Calculated results with some random noise added

Q: What does approximate HSE06 give for a F(O)-H(i) pair in baddeleyite-type HfO2?
A: The pair binding energy (E_F = E_v + E_g/2, positive = bound) is -0.31 eV.

Q: What does approximate HSE06 give for C on O's site next to a vacancy of O in β-Ga2O3 (C2/m)?
A: The pair binding energy (C(O)^{×} + V(O)^{••} ⇌ (C(O)-V(O))^{••}, positive = bound) is 0.51 eV.

Q: What does approximate HSE06 give for a Ti(Si)-V(Si) pair in 4H-SiC (remark: Ti_Si–v_Si(0) can rearrange into a lower defect; Ti_Si–v_Si can rearrange into a lower defect; v_Si can rearrange into a lower defect)?
A: The pair binding energy (neutral pair from neutral constituents, positive = bound) is -0.12 eV.

Task: estimate the approximate HSE06 result for a Cl(O)-Sr(Zr) pair in m-ZrO2 (remark: the host may rearrange around Sr_Zr(0)).
Answer: pair binding energy (neutral pair from neutral constituents, positive = bound) 3.48 eV

Task: estimate the approximate HSE06 result for Mg on Al's site next to interstitial Cu in α-Al2O3 (R-3c) (remark: Mg_Al–Cu_i can rearrange into a lower defect).
Answer: pair binding energy (neutral pair from neutral constituents, positive = bound) 7.41 eV

Q: What does approximate HSE06 give for a V(N)-H(i) pair in wurtzite GaN?
A: The pair binding energy (neutral pair from neutral constituents, positive = bound) is 2.5 eV.